## monoclinic KSc5Se8 (C2/m), (101) surface plane, from the bulk band edges
ML-HSE results
IP: 5.46 eV

## monoclinic Sc2ZnSe4 (P2/c), (013) surface plane
an ML model of the study of adsorption in HSE06+D4 (starting from r2SCAN+rVV10's structures) results
adsorption energy ΔE_H calculated with HSE06+D4: 0.80 eV

## Zr4Fe7Si (R-3m)
ML-r²SCAN results
E_f: -0.31 eV/atom

## TaC on InGaAs2(001)
ML-r²SCAN results
areal energy density of the interface: 1.28 J m⁻²